Machine-learning estimates, not calculations

## monoclinic HfO2, nearest-neighbor pair of a beryllium interstitial and a boron atom occupying a hafnium site
ML-predicted HSE06 results
remark: shallow levels aren't counted
ε(-2/-3) above the valence band maximum: 5.43 eV